These calculated values have been blurred a little, so none is exact.

The approximate r2SCAN prediction for the E_seg,min of N-doped Mo at 750 K is -2.3 eV.
Approximate r2SCAN puts the E_seg,min for N-doped Ta at 600 K at about -0.8 eV.
Note on Si in Ni at 750 K: E_seg,min with approximate r2SCAN is about -0.50 eV.
For Ca-doped Cu at 550 K, the E_seg,min at the approximate r2SCAN level of theory is about -1.5 eV.
Using approximate r2SCAN, we find that the E_seg,min for Be-doped Ir at 900 K is -0.95 eV.
We report the approximate r2SCAN E_seg,min for N in Pt at 800 K as about -1.0 eV.
Estimated E_seg,min for Sr in hcp Co at 800 K (approximate r2SCAN): about -1.8 eV.
Applied to the H impurity in HCP Co at T = 550 K, approximate r2SCAN gives the E_seg,min as 0.1 eV.
For a system consisting of Sn-doped Ni at 400 K, the approximate r2SCAN E_seg,min is about -1.01 eV.
For reference, the approximate r2SCAN E_seg,min for Be-doped Mo at 900 K is about -1.90 eV.
Our approximate r2SCAN estimate of the E_seg,min for Hg-doped Pd at 450 K is -0.4 eV.
Property: E_seg,min; system: O in Pt at 700 K; approximate r2SCAN value: about -1.38 eV.
As for Mg in hcp Co at 800 K, the E_seg,min with approximate r2SCAN comes out at about -0.43 eV.
Note on Hg-doped Ta at 450 K: E_seg,min with approximate r2SCAN is about -0.60 eV.
